orthorhombic BaSO4 (Pnma, no. 62) by ML-r2SCAN+U => shear wave velocity 2.22 km/s
monoclinic Lu2Te4O11 (C2/c, no. 15) by ML-r²SCAN => shear wave velocity 2.49 km/s
tetragonal IrPbO4 (I41/a, no. 88) by ML-r²SCAN => shear wave velocity 1.88 km/s
trigonal Ga2Ag2MgLa (P-3m1, no. 164) by ML-r²SCAN => shear wave velocity 2.22 km/s
Y(OH)3 (P63/m) by ML-r²SCAN => shear wave velocity 3.05 km/s
YTa2Nb4AlGe5 (P63/mmc) by ML-r²SCAN => shear wave velocity 3.38 km/s
cubic SrPd4Ca (F-43m, no. 216) by ML-r²SCAN => shear wave velocity 2.13 km/s
monoclinic Rh48W23V (Pm, no. 6) by ML-r²SCAN => shear wave velocity 3.15 km/s
triclinic HgIn14Mg21K2Te30 (P-1, no. 2) by ML-r2SCAN+rVV10 => shear wave velocity 1.65 km/s
orthorhombic Nb13Ti3 (Amm2, no. 38) by ML-r²SCAN => shear wave velocity 1.82 km/s
Y8MgBi4Rh4Se6 (Pmmm) by ML-r2SCAN+rVV10 => shear wave velocity 2.27 km/s
monoclinic YNaCs2F6 (P21/c, no. 14) by ML-r²SCAN => shear wave velocity 2.05 km/s
Hf2Sc3Fe3Ir8 (I-4) by ML-r²SCAN => shear wave velocity 2.41 km/s
triclinic In4ZnLi2TeS6 (P1, no. 1) by ML-r²SCAN => shear wave velocity 2.03 km/s
Fe12Si3PN4 (C2/m) by ML-r²SCAN => shear wave velocity 3.49 km/s
monoclinic Ga5La6Se (C2/m, no. 12) by ML-r2SCAN+rVV10 => shear wave velocity 2.12 km/s
V11Te16 (P-4m2) by ML-r²SCAN => shear wave velocity 2.22 km/s
hexagonal Laves phase Os2La by ML-r²SCAN => shear wave velocity 1.37 km/s
orthorhombic C4N4S3 (Cmce, no. 64) by ML-r2SCAN+rVV10 => shear wave velocity 1.74 km/s
cubic SnAg12In2Zn (P-43m, no. 215) by ML-r²SCAN => shear wave velocity 1.53 km/s
tetragonal CrGaPd2Hf2 (I-42d, no. 122) by ML-r²SCAN => shear wave velocity 2.22 km/s
cubic Zr12Ga (Im-3, no. 204) by ML-r²SCAN => shear wave velocity 2.36 km/s
hexagonal Ag4In2Al5Mg5 (P-6, no. 174) by ML-r²SCAN => shear wave velocity 2.22 km/s
monoclinic Al3AgY2 (Cm, no. 8) by ML-r²SCAN => shear wave velocity 3.34 km/s